# ML estimates for materials that may not exist (not simulated directly)

At the ML-HSE06 level, GaRhSe₃ (21̄1̄6) (R3̄) (from the bulk band edges) shows an ionization potential of 5.8 eV. At the ML-r²SCAN level, the (001) surface of SrSn2O5 (P-1) (from the bulk band edges) shows an ionization potential of 6.6 eV. At the ML-HSE06 level, ZnIn₄As₄Te (121) (I4̄) (from the bulk band edges) shows an ionization potential of 5.3 eV. At the ML-r²SCAN level, KBa₃Mg₃InGe₄ (101) (Pnma) (from the bulk band edges) shows an ionization potential of 2.5 eV. According to ML-r²SCAN, the (001) surface of HfNbN3 (P21/m) (from the bulk band edges) has an ionization potential of 6.1 eV. According to ML-HSE06, the (001) surface of Na3BeH5 (I4/mcm) (from the bulk band edges) has an ionization potential of 4.9 eV. According to ML-r²SCAN+U, YCo₈O₄(PO₄)₃F₄ (012̄) (P1) (from the bulk band edges) has an ionization potential of 6.5 eV. At the ML-HSE06 level, RbMgAsO₄ (100) (Pnma) (from the bulk band edges) shows an ionization potential of 6.3 eV. At the ML-HSE06 level, the (111) surface of CdNiF4 (Cmmm) (from the bulk band edges) shows an ionization potential of 8.8 eV. At the ML-r²SCAN+rVV10 level, the (111) surface of Ba3In2N4 (C2/c) (from the bulk band edges) shows an ionization potential of 2.4 eV. At the ML-r²SCAN level, the (110) surface of Nb2O5 (C2/c) (from the bulk band edges) shows an ionization potential of 7.1 eV. According to ML-HSE06, Ba₃In₂O₆ (101) (I4/mmm) (from the bulk band edges) has an ionization potential of 4.9 eV. According to ML-HSE06, the (212) surface of LiCaSb (P2/m) (from the bulk band edges) has an ionization potential of 3.7 eV. According to ML-HSE06, the (211) surface of Sm2Sn2O7 (Fd-3m) (from the bulk band edges) (remark: 4f levels left out) has an ionization potential of 6.9 eV. At the ML-r²SCAN+U level, YNiNpO₆ (101̄2) (P3̄1c) (from the bulk band edges) shows an ionization potential of 6.6 eV. At the ML-HSE06 level, Ho₃GaO₆ (0001) (P3m1) (from the bulk band edges) (remark: 4f levels left out) shows an ionization potential of 7.2 eV. According to ML-HSE06, the (001) face of baryte (barium sulfate) (from the bulk band edges) has an ionization potential of 8.2 eV. According to ML-HSE06, the (10-1) surface of BaLa2B4O10 (P21/c) (from the bulk band edges) has an ionization potential of 6.7 eV. At the ML-HSE06 level, CaLaGaSe₂O (100) (P2₁) (from the bulk band edges) shows an ionization potential of 4.5 eV. According to ML-r²SCAN+rVV10, RbCeAuSe₃ (110) (Cmcm) (from the bulk band edges) has an ionization potential of 4.4 eV. At the ML-r²SCAN+U level, GeMn₂O₄F₂ (010) (Pma2) (from the bulk band edges) shows an ionization potential of 7.3 eV. At the ML-r²SCAN level, SbOF₃ (301) (P4₂/mnm) (from the bulk band edges) shows an ionization potential of 10.4 eV. According to ML-r²SCAN+U, the (031) surface of GeW9O30 (P-1) (from the bulk band edges) has an ionization potential of 8.5 eV. At the ML-HSE06 level, C₁₈H₁₄N₈ (001) (P1̄) (from the bulk band edges) shows an ionization potential of 6.4 eV.